Formula	Symmetry	Method	Reflectance (550 nm) [%]
Bi1 Ti5	Cmmm, #65	ML-r2SCAN	51
Ag2 La2 Ni1 Sr4 V1	P4mm, #99	ML-r2SCAN	54
La3AuCu	C2/m	ML-r2SCAN	64
Cu3 Si2 Y1	P6/mmm, #191	ML-r2SCAN	49
Nb3NiMg	Cmcm	ML-r2SCAN	60
Co3 Ge2 Y2	C2/m, #12	ML-r2SCAN	49
Ag1 Ga2 Y5	I4/mcm, #140	ML-r2SCAN	53
Ge4 Hf3 Y2	P41212, #92	ML-r2SCAN	45
Ba2CaAl6Co9	P-6	ML-r2SCAN	51
Ca2Ni3TiSn4	P-4m2	ML-r2SCAN	48
Ag1 Al2 Ba1 Mg1	Imm2, #44	ML-r2SCAN	57
Co4 Nb2 Ni1 Yb1 Zr2	C2, #5	ML-r2SCAN	57